Learned estimates of DFT results for materials that may not exist (not first-principles results).

| compound | functional | unrelaxed work of separation W_sep [J/m^2] |
|---|---|---|
| aluminum(111)/1L tin disulfide | ML-r2SCAN+rVV10 | 6.7 |
| titanium nitride (100)/1L tin selenide | ML-r2SCAN+rVV10 | 0.8 |
| palladium(100)/1L WSSe (S side down) | ML-r2SCAN+rVV10 | 1.5 |
| zirconium silicon telluride/1L tin disulfide | ML-r2SCAN+rVV10 | 0.2 |
| monolayer GeSe on Td-WTe2 | ML-r2SCAN+rVV10 | 0.3 |
| monolayer α-In2Se3 (tetrahedral In down) on HfTe2 | ML-r2SCAN+rVV10 | 0.3 |
| monolayer InSe on Ir(110) | ML-r2SCAN+rVV10 | 2.1 |
| vanadium disulfide/1L tin monoxide | ML-r2SCAN+rVV10 | 0.3 |
| aluminum(111)/1L germanium monosulfide | ML-r2SCAN+rVV10 | 0.6 |
| lead(111)/1L zirconium nitride chloride | ML-r2SCAN+rVV10 | 0.3 |
| Nb₂CS₂/1L WSSe (Se side down) | ML-r2SCAN+rVV10 | 0.4 |
| tantalum carbide (100)/1L germanium selenide | ML-r2SCAN+rVV10 | 0.9 |